Formula; Symmetry; Functional; Result
Bi2Sc; Cm; ML-DFT-r2SCAN; maximum plasma frequency 4.8 eV
Nb6WRh; I4/mmm; ML-DFT-r2SCAN; electronic density of states at the Fermi level N(EF) 0.6 per eV per atom